Surrogate-model predictions (not calculations):

Calculations on a (401) slab of TaCr2Se4 (space group C2/m, #12) with ML-RPBE yield a C adsorption energy (RPBE) of 3.4 eV.
Calculations on the (112) surface of CaCoIr4AuSn (space group P4/mmm) with ML-RPBE yield a N adsorption energy (RPBE) of -0.7 eV.
With an ML model of the study of adsorption in HSE06+D4 (starting from r²SCAN's structures), we obtain for a (114) slab of Cu2Mg2Ca2P3 (space group I-4m2, #119) a ΔE_ads(OH) at the HSE06-D4 level of -1.8 eV.
With ML-RPBE, we obtain for a (100) slab of AlScO3 (space group C2/m, #12) a N adsorption energy (RPBE) of 3.1 eV.
With ML-RPBE, we obtain for a (10-17) slab of Zn2Co3Ge2 (space group R-3m, #166) an O adsorption energy (RPBE) of 0.2 eV.
With an ML model of the study of adsorption in HSE06+D4 (starting from r²SCAN's structures), we obtain for the (100) surface of Mg2Pd3Si (space group Cmmm) a ΔE_ads(HCOO) at the HSE06-D4 level of -2.6 eV.
Calculations on a (114) slab of NbCd6Si2Ag10Au (space group I4/mmm, #139) with ML-DFT (r2SCAN) yield a r²SCAN adsorption energy of S of -1.8 eV.
With ML-RPBE, we obtain for a (101) slab of Au9PtGa2La12 (space group Pnnm, #58) an O adsorption energy (RPBE) of -2.5 eV.
With an ML model of the study of adsorption in HSE06+D4 (starting from r²SCAN+rVV10's structures), we obtain for a (130) slab of Ti2NiZnO6 (space group Cmmm, #65) a ΔE_ads(CO) at the HSE06-D4 level of -0.7 eV.
With ML-RPBE, we obtain for a (111) slab of Sc3BBi (space group Cmmm, #65) a C adsorption energy (RPBE) of 1.3 eV.
With an ML model of the study of adsorption in HSE06 (starting from r²SCAN's structures), we obtain for a (101) slab of RhCaSr (space group Pmma, #51) a hydrogen adsorption energy calculated with the HSE06 hybrid functional of -0.9 eV.
Calculations on a (110) slab of Sc2C3 (space group I-43d, #220) with ML-RPBE yield a N adsorption energy (RPBE) of -1.8 eV.
With ML-RPBE, we obtain for a (001) slab of Rh3CoTi4 (space group P4/mmm, #123) an O adsorption energy (RPBE) of -2.2 eV.
Calculations on a (311) slab of MoNb3TbS8 (space group Cmcm, #63) with ML-RPBE yield an E_ads of CO (RPBE) of -1.1 eV.
Calculations on a (1-20) slab of ZrSiO4 (space group P-1, #2) with ML-RPBE yield a H adsorption energy (RPBE) of 1.2 eV.
With ML-DFT (r2SCAN), we obtain for a (11-21) slab of Ti6BSe2 (space group P-62m, #189) a r²SCAN adsorption energy of H of -1.4 eV.
Calculations on a (101) slab of CTi2Ir3 (space group Pm, #6) with ML-DFT (r2SCAN) yield a r²SCAN adsorption energy of H of -0.9 eV.
With an ML model of the study of adsorption in HSE06 (starting from r²SCAN's structures), we obtain for a (010) slab of VZrO4 (space group P2/c, #13) a ΔE_ads(OH) at the HSE06 level of 0.6 eV.
Calculations on the (001) surface of Zn2NiTe2 (space group I4/m) with ML-RPBE yield a H adsorption energy (RPBE) of 0.5 eV.
Calculations on a (10-10) slab of Zn6Au3La2 (space group P-62m, #189) with an ML model of the study of adsorption in HSE06+D4 (starting from r²SCAN's structures) yield a hydrogen adsorption energy E_ads at the HSE06-D4 level of -0.5 eV.
Calculations on a (001) slab of SnPd4Ni3 (space group I4/mmm, #139) with ML-RPBE yield an E_ads of CO (RPBE) of -1.0 eV.
Calculations on the (112) surface of Rh2Cu10ZnAu11 (space group P-4m2) with ML-RPBE yield an O adsorption energy (RPBE) of 1.0 eV.
Calculations on a (001) slab of ordered Mg0.5Zn0.5 (space group P4/mmm, #123) with ML-RPBE yield a H adsorption energy (RPBE) of 0.1 eV.
With ML-DFT (r2SCAN), we obtain for a (20-1) slab of Pd3Ti2Hf2 (space group C2/m, #12) a r²SCAN adsorption energy of Cl of -2.8 eV.
Calculations on a (001) slab of MgNa3As3 (space group C2/m, #12) with an ML model of the study of adsorption in HSE06+D4 (starting from r²SCAN's structures) yield a fluorine adsorption energy E_ads at the HSE06-D4 level of -0.9 eV.
With an ML model of the study of adsorption in HSE06 (starting from r²SCAN's structures), we obtain for a (01-1) slab of Mg3NiN2 (space group P1, #1) a hydrogen adsorption energy calculated with the HSE06 hybrid functional of -0.8 eV.
With ML-DFT (r2SCAN), we obtain for a (001) slab of Pt2Nb3 (space group I4/mmm, #139) a r²SCAN adsorption energy of H of -0.5 eV.
With ML-DFT (r2SCAN), we obtain for a (111) slab of CdTiNi2 (space group Fm-3m, #225) a r²SCAN adsorption energy of H of -0.8 eV.
With ML-RPBE, we obtain for a (110) slab of FeW2Ge (space group Fm-3m, #225) a N adsorption energy (RPBE) of -1.4 eV.
With ML-RPBE, we obtain for the (001) surface of La3SnSi (space group Cmmm) a N adsorption energy (RPBE) of -2.0 eV.
With an ML model of the study of adsorption in HSE06 (starting from r²SCAN's structures), we obtain for a (001) slab of AgRh2Y2 (space group P4/mbm, #127) an oxygen adsorption energy calculated with the HSE06 hybrid functional of -1.6 eV.
Calculations on a (11-21) slab of TiScC2 (space group P6_3/mmc, #194) with an ML model of the study of adsorption in HSE06 (starting from r²SCAN's structures) yield a ΔE_ads(OH) at the HSE06 level of -2.5 eV.